Machine-learning estimates, not calculations

| compound | space group | case | functional | association energy (energy released on pairing) for N_{O}′ + vanadium_{i}′ ⇌ (N_{O}–vanadium_{i})′′ [eV] |
|---|---|---|---|---|
| monoclinic HfO2 | P21/c | N on O's site next to interstitial vanadium (V, which isn't a vacancy) | surrogate DFT-HSE06 | 0.05 |